# Values estimated by a neural network for possibly hypothetical materials (not first-principles results)

When NbIrBe₂ (Fm3̄m) is calculated with ML-r2SCAN meta-GGA, the net magnetic moment is 0.000 μB/atom.

When SbBO₃ (P2/c) is calculated with ML-HSE06 hybrid DFT, the predicted least direct gap with spin-orbit coupling is 4.44 eV.